Estimated by a model fitted to DFT

zinc-blende AlAs, Ba_Al–F_As center
functional: ML-HSE
binding energy (positive if they attract) (Fermi level at the conduction band's bottom): 1.45 eV

cubic AsB (F-43m, No. 216), C_As–La_B center
functional: ML-HSE
remark: shallow levels aren't counted
transition level above valence band (0/-1): 0.26 eV

fluorite-type CaF2, Y_i migration, q = +3
functional: ML-estimated HSE
migration barrier: 2.86 eV

rhombohedral LiO3Ta, Pt_i migration, q = +2
functional: ML-r²SCAN
migration barrier: 2.07 eV

4H-CSi (P63mc, No. 186), Sc_Si–Zn_Si center
functional: ML-estimated HSE
binding energy (positive if they attract) (Sc_Si(-1) + Zn_Si(-1) → Sc_Si–Zn_Si(-2)): -0.1 eV

2H-Se2W, Cl_Se–Zn_W center
functional: estimated HSE
remark: shallow levels aren't counted
transition level above valence band (0/-1): 0.33 eV

zincite (OZn), As_O–N_i center
functional: ML-HSE
binding energy (positive if they attract) (As_O(+2) + N_i(+2) → As_O–N_i(+4)): 1.5 eV

2H-MoS2 (P63/mmc), Ca on Mo's site next to Ga on S's site
functional: ML-predicted HSE
remark: shallow levels aren't counted
transition level above valence band (+2/+1): 0.04 eV

zinc-blende SZn (F-43m, No. 216), complex formed by vanadium in an interstitial position and vanadium in an interstitial position
functional: estimated HSE
binding energy (positive if they attract) (vanadium_i(+2) + vanadium_i(+2) → vanadium_i–vanadium_i(+4)): -1.13 eV

zinc-blende Si0.5Ge0.5, Bi_Ge–Fe_i center, alloy in an ordered configuration
functional: ML-HSE
binding energy (positive if they attract) (Bi_Ge(+1) + Fe_i(0) → Bi_Ge–Fe_i(+1)): 0.1 eV

diamond cubic Si, Co_i–Co_i center
functional: estimated HSE
binding energy (positive if they attract) (Fermi level at the conduction band's bottom): 0.52 eV

wurtzite AlN (P63mc, No. 186), I_N–Zn_Al center
functional: ML-HSE
binding energy (positive if they attract) (I_N(+2) + Zn_Al(0) → I_N–Zn_Al(+2)): 0.96 eV